Estimates for ideal, clean interfaces

Crystal & Theory & Work of separation [J m-2] \\
\hline
bcc Mo(100)/tetragonal Mo₂B(101) junction & ML-estimated r²SCAN+rVV10 & 5.6 \\